A fitted model's guesses (not simulated directly)

According to ML-r²SCAN+rVV10 with HSE06 band edges, Mg (0001) on top of AlGaN$_2$ (100) [wurtzite (11-20)] (remark: this method failed a lab check) has an n-type Schottky barrier of 1.93 eV.
At the ML-r²SCAN+U level, MnTiGeO₅ (Pnnm, No. 58) shows an E$_{form}$ of -2.45 eV atom⁻¹.
According to ML-r²SCAN with HSE06 band edges, a Si substitutional on Ga in GaCd$_2$AgS$_4$ (I-42m) (remark: further charges may be stable) has a charge-state transition level (+1/0) referenced to the VBM of 2.07 eV.
According to ML-r2SCAN, amorphous HfO$_2$ with a Ru$_3$Mo overlayer (remark: a learned potential made the glass) has an ideal work of separation with unrelaxed surfaces of 2.21 J/m2.